ML-r²SCAN+rVV10 gives Cs4K2Zn3H12 in Pnma (remark: without LO-TO splitting) a top zone-centre optical mode of 1609 cm-1.
ML-r²SCAN+rVV10 predicts that the Ag(001)/sinoite-type Si2N2O(010) interface (remark: this method failed a lab check) has a work of separation W_sep of 1.24 J m⁻².
ML-r²SCAN+rVV10 predicts that Mg7ZnBi2As14Se4 in Fdd2 has a bulk modulus of 48.6 GPa.
ML-HSE06, on the structure from r²SCAN predicts that Ra12Zr3Au2O20 in P1 has a high-frequency dielectric constant of 4.17.